YTaIr2Sb2 (Pmm2, #25) by ML-HSE06 -> predicted VBM–CBM gap 1.25 eV
Ba2O(O2) (P4/nmm, #129), O interstitial by ML-r2SCAN with HSE06 band edges (remark: further charges may be stable) -> ε(0/+1) − Ev 0.55 eV